Y4PdS3 (space group #13) by ML-DFT-r2SCAN → cohesive energy 5.6 eV/atom
Sr9Ca12Mg3Ag4Ge4 (space group #166) by ML-DFT-r2SCAN → volume 34 Å³ per atom
W18Se35S (space group #156) by ML-r2SCAN+rVV10 → hole density of states mass 1.3 m_e
Sc12Ta5Zn2Co6Mo4 (space group #187) by ML-DFT-r2SCAN → sunlight absorbed by an opaque piece 40 %